Machine-learning estimates, not calculations

Compound  Space group  System  Theory  Remark  Result
zinc-blende SiGe  -  single Ag atom replacing Ge in the first coordination shell of one O atom in an interstitial position, an ordered alloy  ML-HSE06  shallow levels aren't counted  energy of the 0/-1 transition above the valence band top 0.44 eV
β-Ga2O3  -  interstitial Cl beside a Ca_Ga substitution  ML-HSE06  shallow levels aren't counted  +1/0 ionization level above the VBM 0.57 eV
monoclinic HfO2  P21/c  complex of a Mn_Hf substitution and a Na atom occupying a Hf site  ML-estimated HSE06  shallow levels aren't counted  transition level above valence band (+1/0) 0.71 eV
diamond  -  Mg occupying one C site directly beside the H_C substitutional defect  ML-HSE06  shallow levels aren't counted  transition level above valence band (-2/-3) 4.31 eV